ML-r2SCAN+rVV10 gives Pb(111) on VB(101) (CrB structure) (remark: this method failed a lab check) a work of separation of 1.82 J m-2. ML-r2SCAN+rVV10 predicts that Rh(001) on a Si-terminated caesium chloride-structured RuSi(111) substrate (remark: this method failed a lab check) has a work of separation of 4.49 J m-2. ML-r2SCAN+rVV10 predicts that In(101) on BaO(110) (rock salt structure) (remark: this method failed a lab check) has a work of separation of 1.11 J m-2. ML-r2SCAN+rVV10 predicts that Na(110) on an antifluorite-structured Li2O(111) substrate (remark: this method failed a lab check) has a work of separation of 0.20 J m-2. ML-r2SCAN+rVV10 predicts that Ga(010) on a wurtzite-structured ZnO(11−20) substrate (remark: this method failed a lab check) has a work of separation of 1.32 J m-2. ML-r2SCAN+rVV10 predicts that Tl(0001) on ReB2(10−10) (rhenium diboride structure) (remark: this method failed a lab check) has a work of separation of 1.90 J m-2. ML-r2SCAN+rVV10 predicts that Ca(111) on Sn-ended SrSnO3(010) (orthorhombic perovskite structure) (remark: this method failed a lab check) has a work of separation of 3.35 J m-2. ML-r2SCAN+rVV10 gives Cu3Au(111) on a TiO2(100) (rutile type) substrate (remark: this method failed a lab check) a work of separation of 0.65 J m-2. ML-r2SCAN+rVV10 gives Pt(111) on a lithium metasilicate-structured Li2SiO3(100) substrate (remark: this method failed a lab check) a work of separation of 0.61 J m-2. ML-r2SCAN+rVV10 predicts that TiN(001) on a B-type pentoxide-structured Nb2O5(111) substrate (remark: this method failed a lab check) has a work of separation of 1.38 J m-2. ML-r2SCAN+rVV10 gives CuAu(101) on a wolframite-structured ZnWO4(010) substrate (remark: this method failed a lab check) a work of separation of 0.71 J m-2. ML-r2SCAN+rVV10 gives Au(111) on GaN(11−20) (wurtzite structure) (remark: this method failed a lab check) a work of separation of 1.38 J m-2. ML-r2SCAN+rVV10 gives Zn(0001) on Si-ended W5Si3(110) (W5Si3 structure) (remark: this method failed a lab check) a work of separation of 1.61 J m-2. ML-r2SCAN+rVV10 gives In(101) on ReB2(10−10) (rhenium diboride structure) (remark: this method failed a lab check) a work of separation of 2.55 J m-2. ML-r2SCAN+rVV10 gives Ir(111) on VB(101) (CrB structure) (remark: this method failed a lab check) a work of separation of 5.01 J m-2. ML-r2SCAN+rVV10 predicts that Zn(0001) on a Pb-terminated tetragonal perovskite-structured PbTiO3(100) substrate (remark: this method failed a lab check) has a work of separation of 0.58 J m-2. ML-r2SCAN+rVV10 gives Ir(111) on a Mo-terminated A15-structured Mo3Si(110) substrate (remark: this method failed a lab check) a work of separation of 5.31 J m-2. ML-r2SCAN+rVV10 gives RuAl(110) on a rock salt-structured VN(110) substrate (remark: this method failed a lab check) a work of separation of 3.77 J m-2. ML-r2SCAN+rVV10 predicts that Co(0001) on Mo-ended Mo2B(001) (CuAl2 structure) (remark: this method failed a lab check) has a work of separation of 5.02 J m-2. ML-r2SCAN+rVV10 predicts that Sr(001) on SrO(001) (rock salt structure) (remark: this method failed a lab check) has a work of separation of 0.48 J m-2. ML-r2SCAN+rVV10 gives Cr(110) on a rock salt-structured HfC(001) substrate (remark: this method failed a lab check) a work of separation of 3.02 J m-2. ML-r2SCAN+rVV10 gives Cu(001) on Li3PO4(010) (lithiophosphate structure) (remark: this method failed a lab check) a work of separation of 0.60 J m-2. ML-r2SCAN+rVV10 gives In(101) on a delafossite-structured PtCoO2(11−20) substrate (remark: this method failed a lab check) a work of separation of 1.97 J m-2. ML-r2SCAN+rVV10 gives CuAu(101) on a CrB-structured VB(101) substrate (remark: this method failed a lab check) a work of separation of 3.10 J m-2. ML-r2SCAN+rVV10 predicts that TiN(001) on Al2O3(0001) (corundum structure) (remark: this method failed a lab check) has a work of separation of 1.09 J m-2. ML-r2SCAN+rVV10 predicts that Re(0001) on a Mg-terminated aluminium diboride-structured MgB2(0001) substrate (remark: this method failed a lab check) has a work of separation of 3.33 J m-2. ML-r2SCAN+rVV10 predicts that Ta(110) on an anti-anatase-structured Mo2N(100) substrate (remark: this method failed a lab check) has a work of separation of 4.57 J m-2. ML-r2SCAN+rVV10 predicts that Na(110) on Mo-ended Mo2B(001) (CuAl2 structure) (remark: this method failed a lab check) has a work of separation of 1.45 J m-2. ML-r2SCAN+rVV10 predicts that Cu(001) on a fluorite-structured CeO2(110) substrate (remark: this method failed a lab check) has a work of separation of 1.40 J m-2. ML-r2SCAN+rVV10 gives Fe(110) on PbF2(111) (fluorite structure) (remark: this method failed a lab check) a work of separation of 1.00 J m-2. ML-r2SCAN+rVV10 gives Cu(001) on a rock salt-structured TiC(110) substrate (remark: this method failed a lab check) a work of separation of 3.63 J m-2. ML-r2SCAN+rVV10 predicts that Ir(001) on an ilmenite-structured ZnTiO3(0001) substrate (remark: this method failed a lab check) has a work of separation of 1.34 J m-2.